Rough figures, taken from calculations and perturbed at random

Crystal  Case  Theory  Remark  Binding energy (C_O⁴⁺ + F_i⁻ + e⁻ ⇌ (C_O–F_i)²⁺, positive means attraction) [eV]
cubic In2O3  fluorine–carbon complex (F_i–C_O)  approximate HSE06 hybrid DFT  C_O–F_i(+2) can rearrange into a lower defect; the host may rearrange around C_O(+4); F_i can rearrange into a lower defect  1.9